{"formula": "ZnSe (001)–Zr2Ag interface", "xc": "ML-r2SCAN with HSE06 band edges", "remark": "this method failed a lab check", "Schottky barrier to the conduction band [eV]": 0.77}